Estimates, from a fitted model

For each compound: ML-estimated formation enthalpy per atom [eV atom⁻¹]; ML-estimated atomic volume [Å³]
TbHo2Fe2PO10 -3.01 12.24
TeF2 -1.66 18.07
RuP2O7 -2.01 12.33
CuAs0.9P0.1O5.5H4 -1.17 9.66
rubidium tetrachloropalladate -1.65 32.1
barium metatantalate (space group Pbcn) -3.25 13.80
strontium borohydride (space group P42/m) -0.36 10.04
LaGa5 -0.43 20.4